# Machine-learning estimates for possibly hypothetical materials (not calculations)

When Rh alloyed with In (T = 550 K) is calculated with ML-r2SCAN meta-GGA, the GB segregation free energy is -0.5 eV.
When Mo alloyed with Ba (T = 600 K) is calculated with ML-r2SCAN meta-GGA, the GB segregation free energy is -2.5 eV.
We ran ML-r2SCAN meta-GGA on Au alloyed with H (T = 800 K) and found that its GB segregation free energy is -0.1 eV.
When Ga in Ag at 750 K is calculated with ML-r2SCAN meta-GGA, the GB segregation free energy is -0.2 eV.
When Pt alloyed with Br (T = 450 K) is calculated with ML-r2SCAN meta-GGA, the GB segregation free energy is -1.1 eV.
We ran ML-r2SCAN meta-GGA on Cu alloyed with Mn (T = 400 K) and found that its GB segregation free energy is -0.2 eV.
We ran ML-r2SCAN meta-GGA on Al alloyed with Hg (T = 700 K) and found that its GB segregation free energy is -0.4 eV.
When Rh alloyed with I (T = 400 K) is calculated with ML-r2SCAN meta-GGA, the GB segregation free energy is -1.4 eV.
We ran ML-r2SCAN meta-GGA on Al alloyed with Ta (T = 750 K) and found that its GB segregation free energy is -0.3 eV.
We ran ML-r2SCAN meta-GGA on Pd alloyed with Sn (T = 800 K) and found that its GB segregation free energy is -0.2 eV.
When W alloyed with Pd (T = 800 K) is calculated with ML-r2SCAN meta-GGA, the GB segregation free energy is -1.5 eV.
We ran ML-r2SCAN meta-GGA on Ge in Co at 650 K and found that its GB segregation free energy is -0.3 eV.
We ran ML-r2SCAN meta-GGA on Au in Ni at 900 K and found that its GB segregation free energy is -0.6 eV.
We ran ML-r2SCAN meta-GGA on Br in Rh at 400 K and found that its GB segregation free energy is -1.5 eV.
We ran ML-r2SCAN meta-GGA on Pt alloyed with O (T = 550 K) and found that its GB segregation free energy is -0.5 eV.
We ran ML-r2SCAN meta-GGA on Ta alloyed with Cl (T = 600 K) and found that its GB segregation free energy is -1.9 eV.
We ran ML-r2SCAN meta-GGA on Ti alloyed with Au (T = 550 K) and found that its GB segregation free energy is -0.3 eV.
When Ti alloyed with Ir (T = 600 K) is calculated with ML-r2SCAN meta-GGA, the GB segregation free energy is -0.5 eV.
We ran ML-r2SCAN meta-GGA on K in Pd at 750 K and found that its GB segregation free energy is -0.9 eV.
We ran ML-r2SCAN meta-GGA on Ag alloyed with Mg (T = 500 K) and found that its GB segregation free energy is -0.1 eV.
When Pt alloyed with Sr (T = 550 K) is calculated with ML-r2SCAN meta-GGA, the GB segregation free energy is -1.5 eV.
We ran ML-r2SCAN meta-GGA on Ru alloyed with Ni (T = 600 K) and found that its GB segregation free energy is -0.4 eV.
When Al alloyed with Ru (T = 900 K) is calculated with ML-r2SCAN meta-GGA, the GB segregation free energy is -0.5 eV.
When Pd alloyed with F (T = 600 K) is calculated with ML-r2SCAN meta-GGA, the GB segregation free energy is -0.7 eV.